Estimates from a network trained on simulations (not calculations)

ML-r²SCAN+rVV10 gives Sc2CHI (P-3m1) a predicted band gap of 0.32 eV. ML-r²SCAN+rVV10 predicts that hexagonal CuAlO2(10-10) grown on rhombohedral CaCN2(01-12) (remark: this method failed a lab check) has a work of separation of 0.74 J/m².